1L-ZrS2 supported on IrO2(110) by ML-r²SCAN+rVV10 with HSE06 band edges (remark: this method failed a lab check) => Schottky barrier Φn 0.86 eV
1L-GaSe supported on TaS2 by ML-r²SCAN+rVV10 with HSE06 band edges (remark: this method failed a lab check) => Schottky barrier Φn 2.45 eV